Neural-network predictions for real and hypothetical materials:

Hf2NbSn (P4/mmm, No. 123) by ML-r2SCAN => bulk modulus 131 GPa
RaFeO5 (Imm2) by ML-HSE06 => estimated electronic band gap 2.62 eV
trigonal Pr2O2S(01-11)/tetragonal MgF2(110) by ML-r2SCAN+rVV10 with HSE06 band edges (remark: 4f levels left out) => VBM of Pr2O2S relative to MgF2 4.85 eV
interface between In(101) and LaB6(111) by ML-r2SCAN+rVV10 (remark: this method failed a lab check) => separation work 0.94 J/m2